Estimated by a model fitted to DFT

Calculations on the cadmium chloride (0001)/CaGe2O5(010) interface with estimated r2SCAN+rVV10 yield a work per unit area to separate the interface into two free surfaces of 0.35 J/m2.
With estimated r2SCAN+rVV10, we obtain for a CuAu(101) coating on Ta-terminated tantalum nitride (0001) (ε-TaN structure) (remark: this method has passed no lab check, and failed one on pairs that react) a reversible work per unit area to separate the interface into two free surfaces of 4.52 J/m2.
With estimated r2SCAN+rVV10, we obtain for the LaRu2(110)/Rb2CaH4(001) interface (remark: this method failed a lab check: work of separation) a work per unit area to separate the interface into two free surfaces of 1.14 J/m2.
Calculations on I41md NbAs(001) on P63/mmc Ru(0001) with estimated r2SCAN+rVV10 yield a work per unit area to separate the interface into two free surfaces of 5.32 J/m2.
Calculations on the trigonal germanium dioxide (10-10)/lithium cyanamide (101) interface with estimated r2SCAN+rVV10 yield a work per unit area to separate the interface into two free surfaces of 1.69 J/m2.
With estimated r2SCAN+rVV10, we obtain for P213 CoSi(110) on R-3m RbSmSe2(10-14) (remark: this method failed a lab check: work of separation) a work per unit area to separate the interface into two free surfaces of 0.78 J/m2.
Calculations on Fm-3m Cu(110) on P3121 BiPO4(0001) with estimated r2SCAN+rVV10 (remark: this method failed a lab check: work of separation) yield a work per unit area to separate the interface into two free surfaces of 1.15 J/m2.
With estimated r2SCAN+rVV10, we obtain for P21212 Pd7Se4(100) on P4/mmm TiAl(110) a work per unit area to separate the interface into two free surfaces of 3.29 J/m2.
With estimated r2SCAN+rVV10, we obtain for a platinum(111) coating on B-terminated yttrium diboride (0001) (aluminium diboride type) (remark: this method has passed no lab check, and failed one on pairs that react) a reversible work per unit area to separate the interface into two free surfaces of 5 J/m2.
Calculations on I4/mcm Pt3Ge(112) on P63/mmc V2GaC(0001) with estimated r2SCAN+rVV10 yield a work per unit area to separate the interface into two free surfaces of 4.99 J/m2.
With estimated r2SCAN+rVV10, we obtain for the Co2FeSi(100)/Nb4AlC3(0001) interface a work per unit area to separate the interface into two free surfaces of 5.07 J/m2.
With estimated r2SCAN+rVV10, we obtain for P-6m2 WC(10-11) on P63/mmc Ti2AlN(0001) a work per unit area to separate the interface into two free surfaces of 5.02 J/m2.
With estimated r2SCAN+rVV10, we obtain for Im-3m W(100) on F-43m CdTe(100) (remark: this method failed a lab check: work of separation) a work per unit area to separate the interface into two free surfaces of 2.34 J/m2.
With estimated r2SCAN+rVV10, we obtain for an aluminum(001) coating on osmium dioxide (110) (rutile type) (remark: this method has passed no lab check, and failed one on pairs that react) a reversible work per unit area to separate the interface into two free surfaces of 3.09 J/m2.
Calculations on the magnesium diboride (0001)/rhodium(100) interface with estimated r2SCAN+rVV10 yield a work per unit area to separate the interface into two free surfaces of 5.47 J/m2.
With estimated r2SCAN+rVV10, we obtain for the YCu5(10-10)/indium arsenide (110) interface (remark: this method failed a lab check: work of separation) a work per unit area to separate the interface into two free surfaces of 1.79 J/m2.
With estimated r2SCAN+rVV10, we obtain for the TbZn(110)/zinc germanium arsenide (110) interface (remark: this method failed a lab check: work of separation) a work per unit area to separate the interface into two free surfaces of 1.92 J/m2.
Calculations on the erbium antimonide (100)/Sc3InN(100) interface with estimated r2SCAN+rVV10 yield a work per unit area to separate the interface into two free surfaces of 2.51 J/m2.
Calculations on the vanadium nitride (100)/titanium(10-10) interface with estimated r2SCAN+rVV10 yield a work per unit area to separate the interface into two free surfaces of 4.63 J/m2.
Calculations on the iron(110)/TmIn3(100) interface with estimated r2SCAN+rVV10 yield a work per unit area to separate the interface into two free surfaces of 2.45 J/m2.
Calculations on the aluminum(111)/zirconium silicon selenide (001) interface with estimated r2SCAN+rVV10 yield a work per unit area to separate the interface into two free surfaces of 0.61 J/m2.
With estimated r2SCAN+rVV10, we obtain for the TbHg(111)/Na3OCl(100) interface (remark: this method failed a lab check: work of separation) a work per unit area to separate the interface into two free surfaces of 1.76 J/m2.
With estimated r2SCAN+rVV10, we obtain for the Mo3B2(110)/β-Co(110) interface a work per unit area to separate the interface into two free surfaces of 5.5 J/m2.
Calculations on the Co2MnSi(110)/zinc thioaluminate (110) interface with estimated r2SCAN+rVV10 (remark: this method failed a lab check: work of separation) yield a work per unit area to separate the interface into two free surfaces of 1.39 J/m2.